Surrogate-model predictions

We ran ML-estimated r²SCAN on migration of the nickel interstitial in ZrO2 (space group P4_2/nmc, tetragonal) (tetragonal, triply positive) and found that its migration barrier is 2.41 eV. We ran ML-HSE on migration of the tungsten interstitial in GaN (space group P6_3mc, hexagonal) (wurtzite, net charge +4) and found that its migration barrier is 1.56 eV. We ran estimated HSE on Ca on Al's site next to O on Al's site in alpha-Al2O3 (space group R-3c) (remark: shallow levels aren't counted) and found that its transition level ε(+2/+1) measured from the VBM is 0.88 eV. When interstitial Li next to interstitial N in monoclinic HfO2 (space group P21/c) is calculated with surrogate HSE (remark: shallow levels aren't counted), the transition level ε(+2/0) measured from the VBM is 2.24 eV.